Machine-learned estimates follow: all values approximate what the named method would give, and none is a calculation or measurement. Some random noise has been added.

Going by ML-predicted r2SCAN, the relaxed work of adhesion for Sb (0001) on Re-terminated ReB₂ (0001) with N at 0.57 monolayer coverage trapped beneath the film (remark: not checked against measurements) should be 1.44 J m-2.
Property: pair binding energy (positive means attraction) for neutral defects; system: Ag on Si's site next to interstitial Au in Si2N2O (Cmc21); ML-predicted HSE06 value: 2.5 eV.
Question: For the Ru (0001)/Sr-terminated SrSnO₃ (010) boundary decorated with Cr at a coverage of 1/3 ML (remark: this method failed a lab check: a work of adhesion's change between two substrates), what is the impurity-modified work of separation in ML-predicted r²SCAN+rVV10? Answer: 2.8 J m-2.
Estimated relaxed work of separation (impurity left on the energetically preferred surface) for the NiAl (110)/VSi₂ (112̄1) interface after the addition of 9.5 B atoms per square nanometre (remark: this method has passed no lab check, and failed one on pairs that react) (ML-predicted r²SCAN+rVV10): about 2.9 J m-2.
The binding energy of the complex (positive means attraction) for neutral defects for a Si dopant on a Zr site adjacent to a Co dopant on a Zr site in HfZrO₄ (Pc, No. 7, ordered mixed crystal), according to ML-predicted HSE06, is 0.91 eV.
Going by ML-predicted HSE06, the Eb for neutral pair from neutral constituents (positive means attraction) for a nearest-neighbor B_Ge–Co_i pair in zinc-blende SiGe (F-43m, No. 216, ordered arrangement of the alloy atoms) should be about 1.3 eV.
Method: ML-predicted r²SCAN+rVV10; property: work of separation (relaxed, with the impurity staying on whichever surface gives the lower energy); structure: Ni (111) on ZrN (110) with F impurities at 9.0e14 cm⁻² between them (remark: this method has passed no lab check, and failed one on pairs that react); value: 0.6 J m-2.
For the best-site segregation energy for an interstitial O atom at the interface that Ge (100) forms with Pt₂Ge (remark: an idealized interface), the ML-predicted r2SCAN value is -0.4 eV.
Property: interfacial work of separation (both surfaces relaxed, impurity retained by the one that binds it more strongly); system: the Al (001)/B-terminated AlB₂ (0001) junction incorporating 3.2e14 atoms/cm² of O (remark: not checked against measurements); ML-predicted r2SCAN value: about 2.29 J m-2.
The predicted pairing energy for neutral defects (> 0 is attractive) for Si on O's site next to interstitial Ta in rutile TiO2 (P42/mnm), using ML-predicted HSE06, is -0.3 eV.
With ML-predicted HSE06, the binding energy (positive if they attract) (between neutral defects) for Cl in an interstitial position paired with Sr substituting for In in CuAu-type InGaAs2 (chemically ordered alloy) is 1.3 eV.
When the Lu₅Si₃ (relaxed from COD 7222809)/Ge (100) heterointerface hosting one vanadium atom in an interstitial position (remark: an idealized interface) is treated with ML-predicted r2SCAN, the solute segregation energy (energy with the dopant at its preferred interface site less that with it in the semiconductor) is about -2.97 eV.
ML-predicted HSE06 puts the binding energy (positive if they attract) (between neutral defects) for the Cl_i–Te_O center in hexagonal La2O3 (P-3m1) at 0.4 eV.
Density functional theory with ML-predicted r2SCAN puts the interfacial segregation energy for substitutional Ge on the Si site at the junction of W and Si (110) (remark: an idealized interface) at 0.44 eV.
The table lists the ML-predicted HSE06 total binding energy (neutral cluster relative to all its separate neutral parts, positive if bound) for the vacancy-centred Be3V cluster in α-Ge as 2.09 eV.
Next is a vacancy of O next to interstitial Ta in rutile TiO2 (P42/mnm), where ML-predicted HSE06 puts the pairing energy (neutral defects, energy released on pairing) at -0.97 eV.
